Machine-learning estimates, not calculations

{"compound": "zircon, ZrSiO4", "system": "Mo_Si-P_Si complex", "method": "ML-estimated HSE06", "remark": "shallow levels aren't counted", "transition level above valence band (+2/+1) [eV]": 3.51}
{"compound": "rutile SnO2", "space_group": "P42/mnm", "system": "Cl_O-Li_Sn pair", "method": "ML-predicted HSE06", "binding energy (positive if they attract) (Cl_O(+1) + Li_Sn(+1) → Cl_O–Li_Sn(+2)) [eV]": 2.2}
{"compound": "rock-salt MgO", "system": "one Mn atom in place of a host Mg atom directly beside a single Ga atom replacing Mg", "method": "surrogate HSE06", "neutral binding energy [eV]": 0.79}
{"compound": "ZnO", "space_group": "P63mc", "system": "interstitial Br with charge +3, wurtzite", "method": "ML-r2SCAN", "energy barrier for diffusion (excluding formation) [eV]": 1.03}
{"compound": "molybdenite (MoS2)", "space_group": "P63/mmc", "system": "Al on Mo's site next to Ta on Mo's site", "method": "ML-estimated HSE06", "remark": "shallow levels aren't counted", "distance of the -1/-2 level below the conduction band [eV]": 1.1}
{"compound": "monoclinic HfO2", "system": "interstitial Be next to interstitial Hf", "method": "estimated HSE06", "remark": "shallow levels aren't counted", "location of ε(+4/+2) above the valence band edge [eV]": 3.66}
{"compound": "α-Al2O3", "system": "complex of Li at a site normally held by Al and a single C atom replacing Al at nearest-neighbour separation", "method": "ML-estimated HSE06", "binding energy in the neutral charge state [eV]": 5.2}
{"compound": "monoclinic ZrO2", "system": "Ni on Zr's site next to Te on O's site", "method": "ML-estimated HSE06", "charge-conserving binding energy for Ni_Zr(0) + Te_O(+6) → Ni_Zr–Te_O(+6) [eV]": 2.32}
{"compound": "Y2O3", "system": "interstitial Na atoms carrying total charge +1, bixbyite", "method": "ML-predicted r2SCAN", "migration energy [eV]": 1.41}
{"compound": "diamond-cubic Ge", "system": "single Te atom replacing Ge as a nearest neighbour of the Li_i defect", "method": "surrogate HSE06", "binding energy associated with Te_Ge(+2) + Li_i(+1) + 2 e⁻ → Te_Ge–Li_i(+1) [eV]": 0.06}
{"compound": "NiSi", "system": "Br on the Ni site paired with a Ni vacancy, orthorhombic", "method": "estimated r2SCAN", "migration enthalpy [eV]": 2.19}
{"compound": "β-Ga2O3", "system": "Hf on Ga's site next to Nb on Ga's site", "method": "estimated HSE06", "remark": "shallow levels aren't counted", "transition level above valence band (+2/+1) [eV]": 3.17}
{"compound": "bulk 2H-WS2", "system": "Mo on W's site next to interstitial F", "method": "estimated HSE06", "fixed-charge binding energy (q = -1) [eV]": -0.07}
{"compound": "hexagonal La2O3", "space_group": "P-3m1", "system": "extra Be atom between lattice sites next to Zr on the La sublattice", "method": "surrogate HSE06", "charge-conserving binding energy for Zr_La(0) + Be_i(0) → Zr_La–Be_i(0) [eV]": 0.44}
{"compound": "zinc-blende SiGe", "system": "Sb_Si-Ge_i pair, an ordered alloy", "method": "surrogate HSE06", "binding energy for Sb_Si(+1) + Ge_i(+2) → Sb_Si–Ge_i(+3) [eV]": -0.65}
{"compound": "InGaAs2", "system": "+3 state of the interstitial Sc atom, ordered zinc-blende", "method": "estimated r2SCAN", "kinetic barrier to long-range diffusion [eV]": 1.21}